Values estimated by a neural network for possibly hypothetical materials.

Fm-3m K₂O(110) covered by Amm2 BaTiO₃(010); ML-r²SCAN+rVV10 with HSE06 band edges; valence-band edge of BaTiO₃ above that of K₂O -1.8 eV
P-3m1 BaMg₂Bi₂(0001) covered by Fddd Ag₂SO₄(011), lattice match 2; ML-r²SCAN+rVV10 with HSE06 band edges; valence-band edge of Ag₂SO₄ above that of BaMg₂Bi₂ -2.8 eV